Estimated by a model fitted to DFT

1. I4/mmm In(101) on I-42d CuAlSe2(103): ML-predicted r2SCAN+rVV10 (remark: this method failed a lab check: work of separation) W_sep 0.7 J/m^2
2. tetragonal InGaAs₂(001) [zincblende (100)]/cubic CsPbCl₃(100) interface: ML-predicted r2SCAN+rVV10 W_sep 0.7 J/m^2
3. I41md TaAs(103) on Pnma Cr3C(001): ML-predicted r2SCAN+rVV10 W_sep 4.1 J/m^2
4. Pm-3m HoRh(100) on P63mc CdBr2(0001) [4H polytype]: ML-predicted r2SCAN+rVV10 (remark: this method failed a lab check: work of separation) W_sep 1 J/m^2
5. hexagonal LiPd(101̄0)/orthorhombic Sr₃Sn₂O₇(100) interface: ML-predicted r2SCAN+rVV10 (remark: this method failed a lab check: work of separation) W_sep 1.2 J/m^2
6. I41md TaP(103) on R-3m Ge4As2Te7(0001): ML-predicted r2SCAN+rVV10 (remark: this method failed a lab check: work of separation) W_sep 0.6 J/m^2
7. cubic NbC(100)/hexagonal LaCu₂(0001) interface: ML-predicted r2SCAN+rVV10 W_sep 2.2 J/m^2
8. orthorhombic Sb₂Se₃(100)/cubic CuBr(100) interface: ML-predicted r2SCAN+rVV10 W_sep 0.4 J/m^2
9. P-3m1 Ta2C(10-10) on C2/c GdNbO4(110): ML-predicted r2SCAN+rVV10 (remark: this method failed a lab check: work of separation) W_sep 2.2 J/m^2
10. La(111)/Ga₂O₃(112̄0) (corundum type): ML-predicted r2SCAN+rVV10 (remark: this method failed a lab check: a work of adhesion's change between two substrates) W_sep 3.2 J/m^2
11. P63/mmc Be(0001) on Ccce AuSn4(001): ML-predicted r2SCAN+rVV10 W_sep 1.4 J/m^2
12. Fm-3m Au(111) on P63/mmc Lu(0001): ML-predicted r2SCAN+rVV10 W_sep 4 J/m^2
13. trigonal Co₂AlSi₂(011̄1)/cubic VFeSb(100) interface: ML-predicted r2SCAN+rVV10 (remark: this method failed a lab check: work of separation) W_sep 3 J/m^2
14. rutile-type RuO₂(110)/trigonal Ag₂F(101̄0) interface: ML-predicted r2SCAN+rVV10 W_sep 1.2 J/m^2
15. Fm-3m SrF2(111) on Fm-3m Li2Se(111): ML-predicted r2SCAN+rVV10 W_sep 1 J/m^2
16. tetragonal Pt₂Si(101)/cubic ScAl₃(110) interface: ML-predicted r2SCAN+rVV10 W_sep 3.4 J/m^2